Approximate values: calculated results with some random noise added.

Note that the approximate DFT (r2SCAN) dopant energy at the interface relative to that in bulk In₀.₅Ga₀.₅P for Mg replacing Ga or In at the interface of In₀.₅Ga₀.₅P grown on GaAs(001) (impurity sheet density 1.56×10¹⁴ cm⁻²) is -0.14 eV.
Based on approximate DFT (r2SCAN), the dopant energy at the interface relative to that in bulk GaN for S in place of N at the interface of In0.25Ga0.75N on GaN(0001) (2.85×10¹⁴ per cm²) is estimated at about -0.49 eV.
Modelling the Si-on-Si₀.₇₅Ge₀.₂₅(001) heterojunction with C incorporated on an interfacial Ge or Si lattice site (impurity sheet density 0.41×10¹⁴ cm⁻²) (remark: the alloy is an ordered stand-in) with approximate DFT (r2SCAN), one finds that the dopant energy at the interface relative to that in bulk Si₀.₇₅Ge₀.₂₅ is 0.02 eV.
In the case of Be replacing Al or Ga at the interface of Al₀.₅Ga₀.₅As grown on GaAs(001) (impurity sheet density 0.78×10¹⁴ cm⁻²), the dopant energy at the interface relative to that in bulk Al₀.₅Ga₀.₅As from approximate DFT (r2SCAN) is -0.1 eV.
The interfacial segregation energy (Si bulk reference) obtained with approximate DFT (r2SCAN) for tin occupying Ge or Si lattice sites at the interface of germanium on (001)-oriented silicon (impurity sheet density 1.69×10¹⁴ cm⁻²) is -0.05 eV.
We report the approximate DFT (r2SCAN) dopant energy at the interface relative to that in bulk Al₀.₂₅Ga₀.₇₅As for Si replacing Al or Ga at the interface of Al₀.₂₅Ga₀.₇₅As grown on GaAs(001) (impurity sheet density 0.78×10¹⁴ cm⁻²) as about -0.06 eV.
The approximate hybrid DFT (HSE06) dopant energy at the interface relative to that in bulk Si₀.₇₅Ge₀.₂₅ for Br as an interstitial at the interface of Si on Si0.75Ge0.25(001) (1.66×10¹⁴ per cm²) (remark: the alloy is an ordered stand-in) is about 0.02 eV.
The approximate hybrid DFT (HSE06) number for the dopant energy at the interface relative to that in bulk Si₀.₅Ge₀.₅ of Sn_Ge or Sn_Si at the Si₀.₅Ge₀.₅/Ge(001) heterointerface (impurity sheet density 1.55×10¹⁴ cm⁻²) (remark: the alloy is an ordered stand-in) is about 0.03 eV.
